crystal & space group & method & resistivity times mean free path [×10⁻¹⁶ Ω m²] \\
\hline
HgSe & #164 & ML-r²SCAN+rVV10 & 422 \\
Ge$_4$Sb$_3$Sn & #194 & ML-DFT (r2SCAN) & 24.9 \\
Ag$_3$Nb$_2$ & #139 & ML-DFT (r2SCAN) & 11.0 \\
Mg17InGa4Cu & P4/mmm & ML-DFT (r2SCAN) & 11.6 \\
GaPtSc & #38 & ML-DFT (r2SCAN) & 18.2 \\
In$_2$SiSnSr$_3$ & #44 & ML-DFT (r2SCAN) & 45.9 \\
Ag$_4$FeLa & #187 & ML-DFT (r2SCAN) & 22.1 \\
AuB$_2$Mg$_2$Rh$_5$ & #127 & ML-DFT (r2SCAN) & 13.8 \\